Machine-learning estimates, not calculations

| compound | functional | remark | result |
|---|---|---|---|
| film of La(111) on OsB₂(210) (ruthenium diboride type) | surrogate r²SCAN+rVV10 | this method has passed no lab check, and failed one on pairs that react | work of separation (WoS) 3.2 J/m2 |
| monoclinic Ta₂Se₃(101̄) on full-Heusler Co₂MnAl(110) | surrogate r²SCAN+rVV10 | - | work of interfacial separation 1.35 J/m2 |
| B1 ErAs(100) on cubic Ir(100) | surrogate r²SCAN+rVV10 | - | work of interfacial separation 3.26 J/m2 |
| film of CuAu(101) on LiYF₄(101) (scheelite type) | surrogate r²SCAN+rVV10 | this method failed a lab check: a work of adhesion's change between two substrates | work of separation (WoS) 0.49 J/m2 |
| tetragonal CuAl₂(110) on hexagonal ZrB₂(101̄1) | surrogate r²SCAN+rVV10 | - | work of interfacial separation 2.68 J/m2 |
| I-42d CuAlS2(110) on F-43m InAs(110) | surrogate r²SCAN+rVV10 | - | work of interfacial separation 0.49 J/m2 |
| Im-3m Li(110) on Im-3m Fe(110) | surrogate r²SCAN+rVV10 | - | work of interfacial separation 2.16 J/m2 |
| B2 PrCd(100) on face-centered cubic Pd(110) | surrogate r²SCAN+rVV10 | - | work of interfacial separation 4.58 J/m2 |
| film of Pd(111) on TiSi₂(010) (C54 structure) | surrogate r²SCAN+rVV10 | this method has passed no lab check, and failed one on pairs that react | work of separation (WoS) 4.21 J/m2 |
| orthorhombic AlInN₂(010) [wurtzite (10-10)] on orthorhombic MgGeN₂(100) | surrogate r²SCAN+rVV10 | - | work of interfacial separation 3.72 J/m2 |
| tetragonal Ni₃P(100) on tetragonal AuI(001) | surrogate r²SCAN+rVV10 | this method failed a lab check: work of separation | work of interfacial separation 1 J/m2 |
| orthorhombic Pd₂B(010) on cubic Ni₃Ge(100) | surrogate r²SCAN+rVV10 | - | work of interfacial separation 4.16 J/m2 |
| monoclinic TiO(001) on orthorhombic TiSi(110) | surrogate r²SCAN+rVV10 | - | work of interfacial separation 2.46 J/m2 |
| Fm-3m YB12(111) on I-42d AgAlSe2(101) | surrogate r²SCAN+rVV10 | this method failed a lab check: work of separation | work of interfacial separation 1.27 J/m2 |
| tetragonal Mo₅Si₃(110) on skutterudite IrAs₃(110) | surrogate r²SCAN+rVV10 | this method failed a lab check: work of separation | work of interfacial separation 3.12 J/m2 |
| La(001) on TiO2(001) (anatase structure) | surrogate r²SCAN+rVV10 | this method failed a lab check: a work of adhesion's change between two substrates | work of separation (WoS) 2.21 J/m2 |